Estimated by a model fitted to DFT

crystal; symmetry; case; functional; result
wurtzite GaN; -; single Ga vacancy with one Hf atom in place of a host Ga atom as its nearest neighbour; surrogate HSE06; binding energy of the neutral pair 2.82 eV
polar orthorhombic HfO2; -; Mo on the Hf sublattice directly beside Y substituting for Hf; estimated HSE06; stabilization energy of the pair in Mo_Hf(-4) + Y_Hf(-1) → Mo_Hf–Y_Hf(-5) -0.39 eV
monoclinic ZrO2; P21/c; P on O's site next to a vacancy of O; surrogate HSE06; defect-pair binding energy for P_O(-1) + v_O(-1) → P_O–v_O(-2) 0.19 eV
4H-SiC; P63mc; single Al atom replacing C as a nearest neighbour of P at a site normally held by Si; ML-predicted HSE06; fixed-charge binding energy (q = +2) 0.46 eV
wurtzite AlN; -; first-neighbour pair formed by O at a site normally held by N and the Zr_Al substitutional defect; surrogate HSE06; binding energy for E_F pinned at the conduction band's bottom 1.5 eV
bixbyite In2O3; -; Se_O-Ti_In pair; estimated HSE06; binding energy (Fermi level at the conduction band's bottom) 0.14 eV